Estimated by a model fitted to DFT

According to estimated r²SCAN+rVV10, FeB-type TiB(001) deposited on orthorhombic Ba2PdF6(100) (remark: this method failed a lab check: work of separation) has a work of separation W_sep of 2.37 J m-2.
At the estimated r²SCAN+rVV10 level, tetragonal WSi2(001) deposited on rhombohedral BaGeF6(01-12) (remark: this method failed a lab check: work of separation) shows a work of separation W_sep of 0.75 J m-2.
According to estimated r²SCAN+rVV10, a Pt(001)/NiSi2(110) stack (remark: this method has passed no lab check, and failed one on pairs that react) has a work of separation W_sep of 4.43 J m-2.
According to estimated r²SCAN+rVV10, orthorhombic V3B4(001) deposited on rhombohedral LaCuO2(01-12) (remark: this method failed a lab check: work of separation) has a work of separation W_sep of 2.39 J m-2.
At the estimated r²SCAN+rVV10 level, hexagonal close-packed Lu(0001) deposited on hexagonal K3Bi(10-10) (remark: this method failed a lab check: work of separation) shows a work of separation W_sep of 0.73 J m-2.
At the estimated r²SCAN+rVV10 level, cubic ZnS(110) deposited on rhombohedral GeSb2Te4(0001) shows a work of separation W_sep of 0.27 J m-2.
At the estimated r²SCAN+rVV10 level, Ni(001) on ZrO2-ended BaZrO3(001) (cubic perovskite structure) (remark: this method failed a lab check: a work of adhesion's change between two substrates) shows a work of separation W_sep of 1.65 J m-2.
At the estimated r²SCAN+rVV10 level, tetragonal MnIr(112) deposited on orthorhombic Nb2B3(010) shows a work of separation W_sep of 4.21 J m-2.
At the estimated r²SCAN+rVV10 level, trigonal Ti2O(01-11) deposited on orthorhombic Ag2SO4(111) (remark: this method failed a lab check: work of separation) shows a work of separation W_sep of 2.18 J m-2.
According to estimated r²SCAN+rVV10, I41/amd TaBO4(110) on Pm-3m SrTiO3(100) has a work of separation W_sep of 1.43 J m-2.
At the estimated r²SCAN+rVV10 level, Pm-3m BaMoO3(100) on I4/mmm WSi2(101) shows a work of separation W_sep of 2.28 J m-2.
According to estimated r²SCAN+rVV10, hexagonal TaSi2(10-10) deposited on orthorhombic RbO(011) (remark: this method failed a lab check: work of separation) has a work of separation W_sep of 1.4 J m-2.
According to estimated r²SCAN+rVV10, rhombohedral Ni3S2(10-11) deposited on cubic NaBr(100) (remark: this method failed a lab check: work of separation) has a work of separation W_sep of 0.67 J m-2.
According to estimated r²SCAN+rVV10, Pm-3m HoRh(110) on P-6m2 NbN(10-11) has a work of separation W_sep of 3.31 J m-2.
At the estimated r²SCAN+rVV10 level, hexagonal MgB2(10-11) deposited on trigonal CaMg2As2(0001) (remark: this method failed a lab check: work of separation) shows a work of separation W_sep of 1 J m-2.
According to estimated r²SCAN+rVV10, half-Heusler NbFeSb(110) deposited on hexagonal SrP(10-10) has a work of separation W_sep of 2.12 J m-2.
At the estimated r²SCAN+rVV10 level, a W(110)/CdF2(111) stack (remark: this method failed a lab check: a work of adhesion's change between two substrates) shows a work of separation W_sep of 1.38 J m-2.
According to estimated r²SCAN+rVV10, cubic FeRh(100) deposited on CuAu-I-type MnPt(110) has a work of separation W_sep of 3.78 J m-2.
At the estimated r²SCAN+rVV10 level, B2 ThTe(110) deposited on hexagonal WN(10-12) shows a work of separation W_sep of 2.9 J m-2.
According to estimated r²SCAN+rVV10, fcc Cu(111) deposited on cubic CdF2(110) (remark: this method failed a lab check: work of separation) has a work of separation W_sep of 1.01 J m-2.
At the estimated r²SCAN+rVV10 level, monoclinic TaAs2(20-1) deposited on rhombohedral RbLaO2(10-14) (remark: this method failed a lab check: work of separation) shows a work of separation W_sep of 0.69 J m-2.
At the estimated r²SCAN+rVV10 level, tetragonal SnO(001) deposited on trigonal HfSe2(0001) shows a work of separation W_sep of 0.26 J m-2.
According to estimated r²SCAN+rVV10, RuAl(110) on MgB2(10−11) (aluminium diboride structure) (remark: this method has passed no lab check, and failed one on pairs that react) has a work of separation W_sep of 3.57 J m-2.
According to estimated r²SCAN+rVV10, cubic LaRu2(110) deposited on rhombohedral RbSmO2(10-14) (remark: this method failed a lab check: work of separation) has a work of separation W_sep of 1.39 J m-2.
According to estimated r²SCAN+rVV10, P63/mmc La(0001) on P63/mmc CrSb(10-10) has a work of separation W_sep of 2.3 J m-2.
At the estimated r²SCAN+rVV10 level, β-Co(111) deposited on cubic Laves phase PrMg2(110) shows a work of separation W_sep of 3.08 J m-2.
At the estimated r²SCAN+rVV10 level, rhombohedral Ni3C(01-12) deposited on B2 HoHg(110) shows a work of separation W_sep of 3.37 J m-2.
According to estimated r²SCAN+rVV10, MgCu2-type YNi2(100) deposited on cubic CaTe(100) (remark: this method failed a lab check: work of separation) has a work of separation W_sep of 1.12 J m-2.
At the estimated r²SCAN+rVV10 level, cubic Ir3Ge7(100) deposited on hexagonal LiPd(10-10) shows a work of separation W_sep of 3.01 J m-2.
At the estimated r²SCAN+rVV10 level, α-Ga(001) deposited on orthorhombic CaTiO3(010) (remark: this method failed a lab check: work of separation) shows a work of separation W_sep of 0.82 J m-2.
According to estimated r²SCAN+rVV10, Imma BaAg2(011) on Im-3m Mo(100) has a work of separation W_sep of 2.11 J m-2.
At the estimated r²SCAN+rVV10 level, a Bi(0001)/Ta2O5(110) stack (remark: this method failed a lab check: a work of adhesion's change between two substrates) shows a work of separation W_sep of 0.43 J m-2.